Within ML-DFT-r2SCAN, Nb4AlBiP6O28 in P-1 (at 300 K) is found to have a lattice thermal conductivity without isotope scattering of 1.65 W m-1 K-1. Within ML-DFT-r2SCAN, BaGe(PO4)2 in C2/c (at 300 K) is found to have a lattice thermal conductivity without isotope scattering of 3.17 W m-1 K-1. Within ML-DFT-r2SCAN, BaBON in P21/c (at 300 K) is found to have a lattice thermal conductivity without isotope scattering of 1.67 W m-1 K-1. Within ML-DFT-r2SCAN, Al6WO12 in R-3 (temperature: 300) is found to have a direction-averaged phonon thermal conductivity of the isotopically pure crystal at 300 K from the Boltzmann transport equation with r2SCAN of 10.3 W m-1 K-1.